Estimated by a model fitted to DFT

Formula & Symmetry & System & Functional & Result \\
\hline
Al2O3 & - & C substituting O and migrating via a O vacancy with charge +2, corundum & ML-estimated r2SCAN & kinetic barrier to long-range diffusion 2.58 eV \\
3C-carborundum & - & vanadium hopping between interstitial positions, 2+ charge state & ML-r²SCAN & migration barrier 2.82 eV \\
Y3Al5O12 & Ia-3d & vacancy-mediated C diffusion, garnet, on O's site, paired with a vacancy of O, charge 0 & ML-predicted r2SCAN & hopping barrier for long-range diffusion 1.84 eV \\
C & Fd-3m & Al migration by the interstitial mechanism, diamond-cubic, charge -1 & ML-r2SCAN & migration energy 3.22 eV \\